Compound; Space group; Theory; Average linear thermal expansion coefficient at 300 K [10⁻⁶/K]
HfMoSi; Pnma, no. 62; ML-r²SCAN; 6.2